# Machine-learning estimates for materials that may not exist

Rb$_2$PbTe$_3$O$_{12}$ (P422), (211) face / ML-RPBE / RPBE-calculated hydrogen adsorption energy ΔE_H*: -2.07 eV
C7H5N (P-1) / ML-r²SCAN+rVV10 / hole effective mass: 5.0 mₑ
Pr$_{17}$Dy$_6$InO$_{36}$ (P1) / ML-HSE06 (remark: 4f levels left out) / estimated E$_g$: 5.11 eV
Cu$_2$WS$_4$(001) [I$\bar{4}$2m]/LiF(100) [Fm$\bar{3}$m] heterointerface / ML-r²SCAN+rVV10 with HSE06 band edges / VBO (film relative to the substrate): 3.16 eV
Ta2RuAgGa2 (P21/m) / ML-r²SCAN / shear modulus: 68 GPa
Pd$_2$TaTi (Fm$\bar{3}$m), (331) face / ML-r²SCAN / γ$_{surf}$: 1.84 J/m2
Ba0.5Pb0.5TiO3/CaSn0.5Ge0.5O3 on KTaO3(001) / an ML model of a dielectric-dependent hybrid + spin-orbit coupling (remark: this method failed a lab check) / CBO (second layer relative to the first layer): 0.30 eV
LaGaO$_3$(010)/Au(111) interface / ML-r²SCAN+rVV10 (remark: this method failed a lab check) / interfacial cleavage energy: 1.39 J/m2
amorphous Si69Al25La6 oxide / an ML model of a learned potential / mass per unit volume: 2.56 g/cm^3
CaReO$_4$Cl (C2/m) / ML-HSE06 / estimated E$_g$: 4.28 eV
BeAl$_2$O$_4$(100)/V(110) interface / ML-r²SCAN+rVV10 (remark: this method failed a lab check) / interfacial cleavage energy: 2.24 J/m2
MgPd$_5$Au$_6$ (Immm) / ML-r²SCAN / estimated E$_g$: 0.00 eV